A fitted model's guesses for materials that may not exist (not calculations).

[ML-DFT (r2SCAN)] Au1 Cr1 Ir4 (C2/m): electrical resistivity times electron MFP = 10.3 ×10⁻¹⁶ Ω m²
[ML-DFT (r2SCAN)] HfCo6Zn5 (Cmmm): electrical resistivity times electron MFP = 18.6 ×10⁻¹⁶ Ω m²